Throughout this document, values are a machine-learned model's estimates of what the named functional would produce, not calculations or measurements. Some random noise has been added.

For reference, the estimated r2SCAN dopant segregation energy (positive if the dopant prefers the semiconductor interior to every interface site) for an interface between Ti3Cu4 and Ge(001) containing an extra C atom between lattice sites (remark: an idealized interface) is -4.96 eV.
Here the best-site segregation energy for a single Nb interstitial at the buried interface of V3Ge-covered Si(001) (remark: an idealized interface) is given by estimated r2SCAN as -1.95 eV.
For the segregation energy per atom (most stable interface position minus a position inside the semiconductor) for N on a host lattice site at an interface site in the HfRh3 (relaxed from COD 1537856)/Si(110) stack (remark: an idealized interface), the estimated r2SCAN value is about -3.6 eV.
In the case of B at an interstitial site at an interface site in the Ca5Ge3 (relaxed from COD 1525750)/Si(001) stack (remark: an idealized interface), the segregation energy (best interface site versus semiconductor bulk, negative values favour pile-up) from estimated r2SCAN is about -2.81 eV.
Within estimated r2SCAN, the segregation energy (final minus initial energy as the dopant leaves the semiconductor interior for the best interface site) for interstitial S at an interface site in the amorphous Hf0.7Ga0.3O1.85/SiGe3(001) stack (remark: an idealized interface; a learned potential made the glass) comes to -1.32 eV.
Next is the Hf5Ge3/Ge(111) heterointerface hosting the Nb_i defect (remark: an idealized interface), where estimated r2SCAN puts the energy of segregation (dopant at the optimal interface site minus dopant in the semiconductor) at about -3.3 eV.
